intermetallic Ta<sub>6</sub>NbPt (Amm2) / ML-r2SCAN / G-modulus: 79 GPa